Machine-learning estimates, not calculations

At the ML-predicted r²SCAN+rVV10 level, Rh(110)/RuAl(110) shows an interfacial work of separation of 4.42 J/m^2.

According to ML-predicted r²SCAN+rVV10, Bi4Se3(0001)/V2B3(111) has an interfacial work of separation of 1.01 J/m^2.

According to ML-predicted r²SCAN+rVV10, NbSi2(0001)/Ta2C(01-11) has an interfacial work of separation of 3.88 J/m^2.

According to ML-predicted r²SCAN+rVV10, the TiAl(101)–B-terminated aluminium diboride-type MgB2(0001) interface (remark: this method has passed no lab check, and failed one on pairs that react) has an interfacial work of separation of 5.44 J/m^2.

According to ML-predicted r²SCAN+rVV10, SnTe(111)/BaAgP(11-20) has an interfacial work of separation of 1.02 J/m^2.

According to ML-predicted r²SCAN+rVV10, Ta4N5(001)/Zr9S2(001) has an interfacial work of separation of 3.34 J/m^2.

At the ML-predicted r²SCAN+rVV10 level, R-3c Ti2O3(0001) on Fm-3m Li2Te(111) (remark: this method failed a lab check: work of separation) shows an interfacial work of separation of 0.41 J/m^2.

According to ML-predicted r²SCAN+rVV10, PbSe(100)/CdZnTe2(112) [zincblende (110)] has an interfacial work of separation of 0.3 J/m^2.